Predictions of a model fitted to DFT

At the ML-r2SCAN level, NaCaMoO4Cl [P21/m] shows an electron density-of-states effective mass of 4.9 m0. According to ML-r2SCAN+rVV10, Ba2SbO2SeBr [P21/m] has an electron density-of-states effective mass of 1.34 m0. According to ML-r2SCAN+rVV10, Ag2BiH33C25N3 [Cmcm] has an electron density-of-states effective mass of 6.2 m0. According to ML-r2SCAN+rVV10, KTlZnCl4 [Cc] has an electron density-of-states effective mass of 1.96 m0. According to ML-r2SCAN+rVV10, C19H13IO [P-1] has an electron density-of-states effective mass of 6.4 m0. According to ML-r2SCAN+rVV10, H26C35N2Cl4O5 [C2/m] has an electron density-of-states effective mass of 6.6 m0. At the ML-r2SCAN level, kotoite-type magnesium orthoborate shows an electron density-of-states effective mass of 0.47 m0. According to ML-r2SCAN+rVV10, ZrIBr2 [C2] has an electron density-of-states effective mass of 3.6 m0.